Within ML-r2SCAN+rVV10 with HSE06 band edges, orthorhombic MgSiN2(010) on tetragonal CuGaSe2(110), lattice match 2 is found to have a valence-band edge of MgSiN2 above that of CuGaSe2 of -1.78 eV. Within ML-r2SCAN+rVV10 with HSE06 band edges, cubic MgAl2O4(100) on trigonal MgBr2(0001) is found to have a valence-band edge of MgAl2O4 above that of MgBr2 of -0.80 eV. cubic SrF2(111) on orthorhombic perovskite BaTiO3(100) was studied in ML-r2SCAN+rVV10 with HSE06 band edges, where its valence-band edge of SrF2 above that of BaTiO3 equals -2.67 eV. cubic GaN(100) on orthorhombic CaSO4(001) was studied in ML-r2SCAN+rVV10 with HSE06 band edges, where its valence-band edge of GaN above that of CaSO4 equals 2.46 eV. Within ML-r2SCAN+rVV10 with HSE06 band edges, orthorhombic SiSe2(110) on rhombohedral double perovskite Ba2BiSbO6(10-14) is found to have a valence-band edge of SiSe2 above that of Ba2BiSbO6 of -0.85 eV. Within ML-r2SCAN+rVV10 with HSE06 band edges, trigonal BaMg2P2(10-11) on orthorhombic LaRhO3(100) is found to have a valence-band edge of BaMg2P2 above that of LaRhO3 of 0.53 eV. Fd-3m CoAl2O4(100) on I41/amd ZrSiO4(100) was studied in ML-r2SCAN+rVV10 with HSE06 band edges, where its valence-band edge of CoAl2O4 above that of ZrSiO4 equals 1.64 eV. Within ML-r2SCAN+rVV10 with HSE06 band edges, cubic K2SiF6(111) on tetragonal Ca4As2O(001) is found to have a valence-band edge of K2SiF6 above that of Ca4As2O of -7.09 eV. P42/mbc PdSe(001) on R3m Sb2TeSe2(0001) was studied in ML-r2SCAN+rVV10 with HSE06 band edges, where its valence-band edge of PdSe above that of Sb2TeSe2 equals -0.10 eV. Within ML-r2SCAN+rVV10 with HSE06 band edges, P-4m2 Si3Ge(112) [diamond structure (110)] on P21/c SrNb2O6(010) is found to have a valence-band edge of Si3Ge above that of SrNb2O6 of 3.93 eV. P3121 Se(10-10) on F-43m NbFeSb(110) was studied in ML-r2SCAN+rVV10 with HSE06 band edges, where its valence-band edge of Se above that of NbFeSb equals 0.22 eV. Within ML-r2SCAN+rVV10 with HSE06 band edges, cubic Na2S(111) on hexagonal InGaO3(0001) is found to have a valence-band edge of Na2S above that of InGaO3 of 2.40 eV. cubic ZnSe(110) on rhombohedral RbErS2(0001) was studied in ML-r2SCAN+rVV10 with HSE06 band edges (remark: 4f levels left out), where its valence-band edge of ZnSe above that of RbErS2 equals -2.36 eV. Within ML-r2SCAN+rVV10 with HSE06 band edges, trigonal Tm2O2S(0001) on cubic BeS(111)A, lattice match 3 (remark: 4f levels left out) is found to have a valence-band edge of Tm2O2S above that of BeS of -0.78 eV. Within ML-r2SCAN+rVV10 with HSE06 band edges, I4/mmm SnF4(001) on Pm-3m SrMnO3(111) is found to have a valence-band edge of SnF4 above that of SrMnO3 of -4.16 eV. Within ML-r2SCAN+rVV10 with HSE06 band edges, P-3m1 BaMg2Sb2(0001) on Fm-3m ZrO2(111) is found to have a valence-band edge of BaMg2Sb2 above that of ZrO2 of 4.03 eV.